{"compound": "Sr3MnPtO6", "space_group": "R-3c", "method": "ML-r2SCAN", "ε_∞": 4.68}
{"compound": "C28H46Mn", "space_group": "P4/nnc", "method": "ML-r2SCAN", "ε_∞": 2.66}
{"compound": "GeTa2O7", "space_group": "P21/c", "method": "ML-r2SCAN", "r2SCAN-calculated ε_inf": 4.69}
{"compound": "RbCTe3", "space_group": "P-1", "method": "ML-HSE06", "ε_∞": 7.55}
{"compound": "NpPaBi2WO10", "space_group": "Ama2", "method": "ML-r2SCAN", "r2SCAN-calculated ε_inf": 6.16}
{"compound": "lead chloride iodide", "space_group": "Pnma", "method": "ML-HSE06", "ε_∞": 6.04}
{"compound": "AcBiOTe2", "space_group": "P4/nmm", "method": "ML-r²SCANh", "ε_∞": 16.3}
{"compound": "Sr2MgGe6O15", "space_group": "P23", "method": "ML-r2SCAN", "r2SCAN-calculated ε_inf": 3.36}
{"compound": "InFe2Mo3Se12", "space_group": "P-1", "method": "ML-HSE06, on the structure from r²SCAN+U", "ε_∞": 10.1}
{"compound": "sodium niobate", "space_group": "P4/mbm", "method": "ML-r2SCAN", "ε_∞": 5.37}
{"compound": "C10H12O14Y2", "space_group": "P-1", "method": "ML-HSE06", "ε_∞": 2.59}
{"compound": "Ge7Ir2S10", "space_group": "Cm", "method": "ML-HSE06, on the structure from r²SCAN+rVV10", "ε_∞ (HSE06)": 9.9}